Surrogate-model predictions

ML-predicted HSE06 gives the Ag-F pair (AgSi–FSi) in Si an E_bind for Ag_Si^{0} + F_Si^{0} -> (Ag_Si–F_Si)^{0} (positive means attraction) of 2.83 eV.

estimated HSE06 predicts that the Ca-F pair (CaGa–FP) in GaP has an E_bind for Ca_Ga^{-1} + F_P^{+2} -> (Ca_Ga–F_P)^{+1} (positive means attraction) of 1.94 eV.

surrogate HSE06 predicts that the F-Mn pair (F_O–Mn_i) in monoclinic ZrO2 has an E_bind for Fermi level at the host's own trapped hole's level (positive means attraction) of -0.68 eV.

ML-estimated HSE06 predicts that Nb on Mg's site next to S on O's site in MgO (Fm-3m) has an E_bind for Nb_Mg^{+2} + S_O^{0} -> (Nb_Mg–S_O)^{+2} (positive means attraction) of 0.29 eV.

ML-HSE06 gives the Te-vacancy pair (TeO–VGa) in InGaZnO4 (P2/m) (ordered alloy structure) an E_bind for Te_O^{+4} + V_Ga^{0} -> (Te_O–V_Ga)^{+4} (positive means attraction) of 5.85 eV.

ML-estimated HSE06 predicts that the Fe-H pair (Fe_Al–H_i) in sapphire (Al2O3) has an E_bind for Fe_Al^{-1} + H_i^{-1} -> (Fe_Al–H_i)^{-2} (positive means attraction) of 0.37 eV.

surrogate HSE06 gives the Li-Mo pair (LiGa–MoGa) in monoclinic Ga2O3 an E_bind for Li_Ga^{-2} + Mo_Ga^{+1} -> (Li_Ga–Mo_Ga)^{-1} (positive means attraction) of 1.05 eV.

ML-estimated HSE06 gives the Al-W pair (AlSi–WSi) in Si2N2O (Cmc2_1) an E_bind for Fermi energy at the valence band edge (positive means attraction) of 0.68 eV.